Fm-3m Al(111) on Fm-3m SnTe(110) / ML-r²SCAN+rVV10 with HSE06 band edges (remark: this method failed a lab check) / electron barrier: 0.22 eV
PbSn₂Mn₂MgK₆Cl₁₈ (space group P2₁2₁2₁, No. 19) / ML-r²SCAN+U+rVV10 / hole mass: 3.7 m_e
La₂SbO₅ (space group P2₁, No. 4) / ML-HSE06 hybrid DFT / estimated band gap: 3.02 eV
La₂Sr₂Se₅ (space group Cmce, No. 64) / ML-HSE06 hybrid DFT / electronic permittivity: 6.47
SrSnO₃/LaSc₀.₇₅Lu₀.₂₅O₃ heterojunction on a (001) K₀.₅Ag₀.₅NbO₃ substrate / an ML model of a dielectric-dependent hybrid with spin–orbit coupling (remark: this method failed a lab check) / electron barrier from the first layer into the second: 2.70 eV
ScMn5Pt6 (space group Cmmm), Pt and Mn on each other's sites, charge: 0 / ML-r2SCAN meta-GGA / energy to exchange two nearby atoms: 0.90 eV
Ir₃Nb₃MgCa₂ (space group I4/mmm, No. 139) / ML-r2SCAN meta-GGA / formation energy: -0.45 eV per atom
Y₀.₅Bi₀.₅ScO₃/Ba₀.₅Sr₀.₅HfO₃ heterojunction on a (001) SrHf₀.₅Sn₀.₅O₃ substrate / an ML model of a dielectric-dependent hybrid with spin–orbit coupling (remark: this method failed a lab check) / electron barrier from the first layer into the second: 0.63 eV
GaN (space group P63/mmc), Si on Ga's site / ML-HSE06 hybrid DFT (remark: further charges may be stable) / transition level above valence band (+1/0): 2.88 eV
AlTaO₄ (aluminum tantalate) (space group P2/c, No. 13), (1 1 1) slab, from the bulk band edges / ML-r2SCAN meta-GGA / ionization potential: 7.88 eV
TiPdSi (space group F-43m), (100) surface / an ML model of the study of adsorption in HSE06 (starting from r²SCAN's structures) / adsorption energy of H by HSE06: -0.50 eV
SnZnS₃ (space group R3c, No. 161), chromium atom occupying a tin lattice site / ML-r²SCAN with HSE06 band edges (remark: further charges may be stable) / transition level above valence band (+1/0): 0.43 eV
Nb₀.₇₁Ti₀.₂₉ amorphous alloy / ML-r2SCAN meta-GGA (remark: a learned potential made the glass) / density: 7.26 g/cm³
stack with a mixed oxide of sodium (75%) and uranium (25%) between amorphous SiO₂ and amorphous HfO₂ / ML-r2SCAN meta-GGA (remark: a learned potential made the glass; this method failed a lab check; the HfO2 is largely crystalline) / threshold shift: -1.168 V
PaCsO₃ (space group R3m, No. 160) / ML-r2SCAN meta-GGA / hole mass: 1.57 m_e
Cu3NbSe2S2 (space group Cmm2), Cl on S's site / ML-DD-RSH-CAM (remark: further charges may be stable) / transition level above valence band (0/-1): 2.54 eV